Estimates, from a fitted model

For each compound: ML-estimated volume modulus [GPa]; ML-estimated atomic volume [Å³]; ML-estimated formation energy [eV/atom]; ML-estimated characteristic Debye temperature [K]; ML-estimated thermal conductivity [W/(m K)]
AlO4V, 120 11.5 -2.80 645 4.4
InO3Tm, 168 13.7 -2.95 408 10
BaTe2O5.88S0.12, 49.8 16.2 -1.78 245 1.0
CsEu(FeGe)4, 56 20 -0.29 250 2.2
LiSi2Sr, 46.5 22 -0.39 389 6.1
B8CaO13, 76 10.1 -2.80 653 4.7
BrSb2Te, 32.8 33 -0.27 159 0.77
GaKO6Zr2, 134 13.6 -3.12 506 3.7